According to ML-PBEsol with spin–orbit coupling, rhombohedral PtCu [R-3m, no. 166] has an intrinsic resistivity at 300 K of 4.06 μΩ·cm.
At the ML-DFT-r2SCAN level, rhombohedral HfNbC$_2$ [R-3m, no. 166] shows an intrinsic resistivity at 300 K of 20.9 μΩ·cm.